Formula & Symmetry & System & Method & Remark & Trap level E$_{t}$ − E$_{v}$ (0/−) [eV] \\
\hline
CaSiO3 & P-1 & V on Si's site & ML-HSE06 & further charges may be stable & 4.51 \\
LaPtBi (lanthanum platinum bismuthide) & F-43m & C substitutional on Bi & ML-HSE06 & further charges may be stable & 0.02 \\
BeSnP$_{2}$ & I-42d & Sn antisite on the P site & ML-DD-RSH-CAM & further charges may be stable & 0.93 \\
LiTa$_{3}$O$_{8}$ & Pmma & O vacancy & ML-r2SCAN with HSE06 band edges & further charges may be stable & 4.12 \\